Estimated by a model fitted to DFT

{"formula": "Im-3m Ir3Ge7 (110) with a Cmcm HfSi2 (001) overlayer", "xc": "estimated r²SCAN+rVV10", "work of separation [J/m²]": 2.6}
{"formula": "P-6m2 LiPd (10-10) with a Pnma SrNbO3 (100) overlayer", "xc": "estimated r²SCAN+rVV10", "work of separation [J/m²]": 2.6}
{"formula": "Pm-3m ZrRu (100) with a Fm-3m YP (100) overlayer", "xc": "estimated r²SCAN+rVV10", "work of separation [J/m²]": 2.9}
{"formula": "Cmcm SnSe (010) with a Fm-3m Rb2O (111) overlayer", "xc": "estimated r²SCAN+rVV10", "work of separation [J/m²]": 0.3}
{"formula": "Cmcm ZrSi2 (001) with a P4/mmm TiAlN2 (001) [rock salt (100)] overlayer", "xc": "estimated r²SCAN+rVV10", "work of separation [J/m²]": 2.3}
{"formula": "P6_3/mmc V2AlC (10-10) with a P6_3/mmc Os (10-10) overlayer", "xc": "estimated r²SCAN+rVV10", "work of separation [J/m²]": 3.6}
{"formula": "P6_3/mmc Zr3Al3C5 (0001) with a Pbcn W2C (101) overlayer", "xc": "estimated r²SCAN+rVV10", "work of separation [J/m²]": 3.5}
{"formula": "P-4m2 InGaSb2 (001) [zincblende (100)] with a Pm-3m SrHg (100) overlayer", "xc": "estimated r²SCAN+rVV10", "remark": "this method failed a lab check: work of separation", "work of separation [J/m²]": 1.5}